Properties predicted by machine learning for materials that may not exist:

With ML-r²SCAN, we obtain for V_O^{×} in monoclinic Ca2YPtO6 in #8 (O-rich regime) a ΔEf of 1.8 eV. With ML-r²SCAN, we obtain for orthorhombic Ca6Mg3Zn8Sn3 in #22 a free-carrier plasma frequency of 3.0 eV.